ML estimates for possibly hypothetical materials (not simulated directly):

| Formula | Theory | Remark | Young's modulus [GPa] |
|---|---|---|---|
| amorphous Hf40Ti34Si20Ba6 oxide | ML-r2SCAN+rVV10 | a learned potential made the glass | 106 |
| silicon zinc aluminum oxide glass (Zn/(Si+Zn+Al) = 0.17, Al/(Si+Zn+Al) = 0.12) | ML-r2SCAN+rVV10 | a learned potential made the glass | 67 |